Estimated by a model fitted to DFT

* 2H-tungsten(IV) sulfide in P63/mmc, complex formed by Ta on the W site and Mo on the W site: estimated HSE06 association energy (neutral defects, isolated defects minus complex) -0.16 eV
* wurtzite zinc monoxide in P63mc, complex formed by an O-site vacancy and C on the O site: ML-HSE06 (remark: shallow levels aren't counted) (0/-) level relative to the valence band maximum 2.11 eV
* monoclinic indium gallium zinc oxide in P2/m, complex formed by an O-site vacancy and Fe on the In site, ordered alloy structure: surrogate HSE06 (remark: shallow levels aren't counted) (2+/+) level's depth below the conduction band minimum 1.46 eV
* zinc-blende SiGe in F-43m, Bi on Si's site next to interstitial H, an ordered alloy: ML-predicted HSE06 association energy (neutral defects, isolated defects minus complex) 1.62 eV
* cubic yttrium(III) oxide, complex formed by Ta on the Y site and C on the Y site: ML-HSE06 (remark: shallow levels aren't counted) (0/-) level relative to the valence band maximum 4.2 eV
* baddeleyite-type hafnium dioxide, complex formed by a K interstitial and Si on the Hf site: ML-HSE06 association energy (Fermi level in the middle of the gap, isolated defects minus complex) 0.9 eV
* quartz (silicon(IV) oxide) in P3221, complex formed by a K interstitial and Sc on the Si site: surrogate HSE06 association energy ((Sc_Si-K_i)^{+} from Sc_Si^{0} + K_i^{+}, isolated defects minus complex) 0.76 eV
* Al2O3 in C2/m, Nb migration by the vacancy mechanism, θ-phase, on Al's site, paired with a vacancy of Al, charge -2: ML-estimated r2SCAN migration barrier 2.76 eV
* elemental silicon-I, complex formed by a substitutional Au dopant and a substitutional Ag dopant: estimated HSE06 association energy ((Ag_Si-Au_Si)^{2-} from Ag_Si^{-} + Au_Si^{-}, isolated defects minus complex) 1.45 eV
* α-gallium mononitride, complex formed by C on the N site and Br on the N site: estimated HSE06 association energy ((Br_N-C_N)^{2+} from Br_N^{2+} + C_N^{0}, isolated defects minus complex) 0.3 eV
* ZrSiO4 in I41/amd, Cd on Zr's site next to F on O's site: estimated HSE06 association energy ((Cd_Zr-F_O)^{0} from Cd_Zr^{-} + F_O^{+}, isolated defects minus complex) 0.89 eV
* monoclinic ZrO2 in P21/c, interstitial Cu next to interstitial O: estimated HSE06 association energy ((Cu_i-O_i)^{2+} from Cu_i^{2+} + O_i^{0}, isolated defects minus complex) 0.22 eV